Surrogate-model predictions

{"compound": "cubic nickel disilicide (111) on top of cubic scandium nitride (100)", "method": "estimated r2SCAN+rVV10", "remark": "this method failed a lab check: work of separation", "work of separation [J/m²]": 1.63}
{"compound": "hexagonal Nb2AlC (0001) on top of tetragonal SrGa4 (101)", "method": "estimated r2SCAN+rVV10", "work of separation [J/m²]": 3.43}
{"compound": "P63/mmc Er(0001) on Pbcn W2C(010)", "method": "estimated r2SCAN+rVV10", "work of separation [J/m²]": 4.4}
{"compound": "rhombohedral Pt2Te3 (0001) on top of cubic aluminum arsenide (111)A", "method": "estimated r2SCAN+rVV10", "remark": "this method failed a lab check: work of separation", "work of separation [J/m²]": 0.64}
{"compound": "Cmcm Zr3AlN(001) on P-3m1 MgAl2C2(0001)", "method": "estimated r2SCAN+rVV10", "remark": "this method failed a lab check: work of separation", "work of separation [J/m²]": 2.3}
{"compound": "Pa-3 CuS2(100) on I4/mmm Cs2HgO2(101)", "method": "estimated r2SCAN+rVV10", "remark": "this method failed a lab check: work of separation", "work of separation [J/m²]": 0.3}
{"compound": "tantalum nitride (10-10) [P-62m] on top of orthorhombic palladium monosilicide (011)", "method": "estimated r2SCAN+rVV10", "work of separation [J/m²]": 2.97}
{"compound": "orthorhombic Sr3P4 (110) on top of cubic aluminum phosphide (110)", "method": "estimated r2SCAN+rVV10", "work of separation [J/m²]": 0.88}
{"compound": "cubic magnesium scandium sulfide (110) on top of cubic potassium auride oxide (110)", "method": "estimated r2SCAN+rVV10", "work of separation [J/m²]": 1.32}
{"compound": "hexagonal Pt2Si3 (0001) on top of trigonal CaZn2P2 (10-11)", "method": "estimated r2SCAN+rVV10", "remark": "this method failed a lab check: work of separation", "work of separation [J/m²]": 1.52}
{"compound": "cubic scandium trialuminide (110) on top of cubic Co2MnGa (110)", "method": "estimated r2SCAN+rVV10", "work of separation [J/m²]": 3.67}
{"compound": "cubic trinickel silicide (100) on top of monoclinic magnesium molybdate (110)", "method": "estimated r2SCAN+rVV10", "remark": "this method failed a lab check: work of separation", "work of separation [J/m²]": 0.99}
{"compound": "gold (111) bonded to scandium diboride (10−11)", "method": "estimated r2SCAN+rVV10", "remark": "this method has passed no lab check, and failed one on pairs that react", "work of separation [J/m²]": 2.69}
{"compound": "tetragonal BaNb4O6 (001) on top of rhombohedral B13C2 (01-15)", "method": "estimated r2SCAN+rVV10", "work of separation [J/m²]": 1.46}
{"compound": "P63/mcm Ti5Si3(10-10) on Pnma Na2S5(011)", "method": "estimated r2SCAN+rVV10", "remark": "this method failed a lab check: work of separation", "work of separation [J/m²]": 3.55}
{"compound": "strontium (111) bonded to cobalt monosilicide (110)", "method": "estimated r2SCAN+rVV10", "remark": "this method has passed no lab check, and failed one on pairs that react", "work of separation [J/m²]": 2.07}
{"compound": "Pnnm NiSb2(010) on Cmcm Hf3AlN(021)", "method": "estimated r2SCAN+rVV10", "work of separation [J/m²]": 2.38}
{"compound": "cubic tantalum (110) on top of hexagonal neodymium (0001)", "method": "estimated r2SCAN+rVV10", "work of separation [J/m²]": 3.01}
{"compound": "tetragonal molybdenum disilicide (101) on top of trigonal hafnium disulfide (0001)", "method": "estimated r2SCAN+rVV10", "remark": "this method failed a lab check: work of separation", "work of separation [J/m²]": 0.43}
{"compound": "orthorhombic platinum monogermanide (001) on top of tetragonal gadolinium vanadate (110)", "method": "estimated r2SCAN+rVV10", "remark": "this method failed a lab check: work of separation", "work of separation [J/m²]": 0.86}
{"compound": "I4/m Ti5Te4(110) on Pm-3m HfRu(100)", "method": "estimated r2SCAN+rVV10", "work of separation [J/m²]": 2.47}
{"compound": "osmium (0001) bonded to yttrium tantalate (−111)", "method": "estimated r2SCAN+rVV10", "remark": "this method failed a lab check: a work of adhesion's change between two substrates", "work of separation [J/m²]": 1.4}
{"compound": "R-3m Bi(0001) on P-3m1 SiTe2(0001)", "method": "estimated r2SCAN+rVV10", "work of separation [J/m²]": 0.36}
{"compound": "hexagonal niobium diselenide (0001) on top of hexagonal ThNi2 (10-11)", "method": "estimated r2SCAN+rVV10", "work of separation [J/m²]": 1.9}